Machine-learning estimates, not calculations

compound, functional, remark, ideal work of separation (W_sep) [J/m^2]
MgAg(111)/SnO2(100) interface, ML-r2SCAN+rVV10, this method failed a lab check: work of separation, 2.06
NbTe2(20-1)/K2Se(111) interface, ML-r2SCAN+rVV10, this method failed a lab check: work of separation, 0.29
Zr(0001)/GaPO4(0001) interface, ML-r2SCAN+rVV10, this method failed a lab check: work of separation, 3.12
SrPd2(111)/YbIn(111) interface, ML-r2SCAN+rVV10, -, 2.28
RuB2(110)/CdTe(110) interface, ML-r2SCAN+rVV10, this method failed a lab check: work of separation, 1.08
Ge(110)/AlInP2(112) [zincblende (110)] interface, ML-r2SCAN+rVV10, -, 2.11
PdCoO2(01-12)/Hf2N2S(0001) interface, ML-r2SCAN+rVV10, this method failed a lab check: work of separation, 1.94
hexagonal La(0001)/TmAu(111) interface, ML-r2SCAN+rVV10, -, 2.24